Predictions of a model fitted to DFT for materials that may not exist.

ML-r2SCAN+rVV10 with HSE06 band edges run on Fe (110) bonded to YPO4 (100) finished: electron barrier = 3.46 eV
ML-HSE06+D3 run on rhombohedral BiSb3P6 (space group No. 160) finished: formation energy = 0.11 eV per atom
ML-r2SCAN meta-GGA run on amorphous Ba72Sc18Ge10 oxide (remark: a learned potential made the glass) finished: static dielectric constant = 16.5
ML-r2SCAN meta-GGA run on Sc4CSe3 (space group I4/mmm) finished: predicted band gap = 0.00 eV
ML-r2SCAN meta-GGA run on Li solute in Ag at 400 K finished: free energy of segregation to grain boundaries = -0.10 eV
ML-r2SCAN meta-GGA run on monoclinic In15P2N3O20 (space group No. 8) (remark: without LO-TO splitting) finished: highest zone-center phonon frequency = 1218 cm⁻¹
ML-r2SCAN meta-GGA run on monoclinic Sc2Te2S (space group No. 12) finished: mean linear thermal expansion at 300 K = 13.7 ppm/K
ML-r2SCAN meta-GGA run on GaAs (001)/VB interface finished: interface energy = 2.26 J/m²
ML-r2SCAN on a learned potential's paths run on MnTaN2 (space group P4/mmm), N migration by the vacancy mechanism, path: the easiest finished: migration barrier = 1.95 eV
ML-r2SCAN, quasi-harmonic to first order run on Pt7NiPd16 (space group Fm-3m) finished: mean linear thermal expansion at 300 K by r2SCAN = 10.8 10⁻⁶/K
ML-r2SCAN meta-GGA run on tetragonal CuHg2CaS4(102) slab (space group No. 121) finished: surface energy = 0.34 J/m²
ML-r2SCAN meta-GGA run on trigonal Rb2Pu(VO4)2 (space group No. 164) finished: mean electron effective mass = 10.4 electron masses
ML-r2SCAN+rVV10 run on Al8Zn4SiGe3As16 (space group I-42m), (102) surface finished: surface energy = 0.94 J/m²
ML-r2SCAN meta-GGA run on orthorhombic Bi9Rh3IBr3(112) slab (space group No. 63) finished: work function = 4.39 eV
ML-r2SCAN meta-GGA run on tetragonal ScIn5O4(100) slab (space group No. 129) finished: work function = 3.88 eV
ML-DFT (PBEsol) run on La3MgO (space group Pm-3m) finished: shear modulus = 34.5 GPa
ML-HSE06 hybrid DFT run on cubic Y2O3 (space group Ia-3), Mn substituting for Y (remark: further charges may be stable) finished: transition level above valence band (0/-1) = 2.62 eV
ML-HSE06 with spin–orbit coupling run on Al0.1875In0.8125Sb/Mg0.1875Zn0.8125Te on a (001) CdTe substrate (remark: this method failed a lab check) finished: hole barrier from the first layer into the second = 0.59 eV
ML-HSE06 hybrid DFT run on rhombohedral ErKO2 (space group R-3m), Co at the Er position (remark: further charges may be stable; 4f levels left out) finished: transition level above valence band (0/-1) = 1.80 eV
ML-r2SCAN+rVV10 run on hexagonal MoS2 (0001) on trigonal TiSe2 (0001) (remark: this method failed a lab check) finished: work of separation = 0.30 J/m²
ML-r2SCAN+rVV10 run on cubic CoSi2 (110) on high-temperature BaSiO3 (001) (remark: this method failed a lab check) finished: work of separation = 0.82 J/m²
ML-r2SCAN with HSE06 band edges run on trigonal Sr3Mg2Cu2As4 (space group No. 164), Fe_Mg center (remark: further charges may be stable) finished: transition level above valence band (0/-1) = 0.64 eV
ML-r2SCAN+rVV10 run on In (101) bonded to YF3 (111) (remark: this method failed a lab check) finished: work of separation = 0.36 J/m²
ML-r2SCAN meta-GGA run on non-crystalline Ge0.44Y0.38Al0.18O1.72 (remark: a learned potential made the glass) finished: predicted gap with tail states = 3.95 eV
ML-r2SCAN meta-GGA run on ZrCoIrZn (space group F-43m) finished: shear modulus = 61 GPa
ML-r2SCAN meta-GGA run on orthorhombic TaFeRuPt (space group No. 47) finished: resistivity at 300 K = 16.3 μΩ cm
ML-r2SCAN meta-GGA run on hexagonal LaSeF (space group No. 194) finished: electronic permittivity = 5.65
ML-HSE06 hybrid DFT run on tetragonal Rb2GeTe5(101) slab (space group No. 140), from the bulk band edges finished: ionization potential = 4.40 eV
ML-r2SCAN meta-GGA run on Na2Hf4O9 (space group P63/m), (10-11) surface finished: surface energy = 1.17 J/m²
ML-r2SCAN meta-GGA run on film of crystalline CdTi on a-ZrO2, with 7 O/nm² at the interface (remark: a learned potential made the glass; this method failed a lab check) finished: effective work function = 3.76 eV
ML-r2SCAN meta-GGA run on CsCrNiC3S3N4 (space group P-1) finished: bulk modulus = 18.5 GPa
ML-r2SCAN+rVV10 run on TiN (001) bonded to Si-ended CoSi (111) (remark: this method failed a lab check) finished: work of separation = 2.27 J/m²